Estimates from a network trained on simulations for real and hypothetical materials (not calculations).

Compound & Theory & Remark & Work of separation [J/m2] \\
\hline
film of Pt (111) on Ca-ended CaTiO$_3$ (010) (orthorhombic perovskite structure) & ML-r2SCAN+rVV10 & this method failed a lab check & 1.17 \\
film of NiAl (110) on TiSi-ended Ti$_5$Si$_3$ (0001) (Mn5Si3 structure) & ML-r2SCAN+rVV10 & this method failed a lab check & 3.01 \\
film of Rh (001) on TiSi$_2$ (111) (C49 structure) & ML-r2SCAN+rVV10 & this method failed a lab check & 5.02 \\
film of Cu$_3$Au (111) on WO$_2$ (100) (tugarinovite structure) & ML-r2SCAN+rVV10 & this method failed a lab check & 1.47 \\
film of Nb (110) on N-ended TaN (0001) (tungsten carbide structure) & ML-r2SCAN+rVV10 & this method failed a lab check & 6.29 \\
Zn(0001) on MoC(10−10) (tungsten carbide structure) & ML-r2SCAN+rVV10 & this method failed a lab check & 2.03 \\
film of Rh (111) on S-ended Ti$_2$SC (0001) (211 MAX structure) & ML-r2SCAN+rVV10 & this method failed a lab check & 2.45 \\
film of Sr (111) on LaAlO$_3$ (11−20) (rhombohedral perovskite structure) & ML-r2SCAN+rVV10 & this method failed a lab check & 1.03 \\
film of Au (001) on CaF$_2$ (111) (fluorite structure) & ML-r2SCAN+rVV10 & this method failed a lab check & 0.42 \\
film of Al (111) on LaInO$_3$ (010) (orthorhombic perovskite structure) & ML-r2SCAN+rVV10 & this method failed a lab check & 2.45 \\
film of Rh (111) on N-ended TaN (10−12) (tungsten carbide structure) & ML-r2SCAN+rVV10 & this method failed a lab check & 2.77 \\
La(111) on HfN(001) (rock salt structure) & ML-r2SCAN+rVV10 & this method failed a lab check & 2.17 \\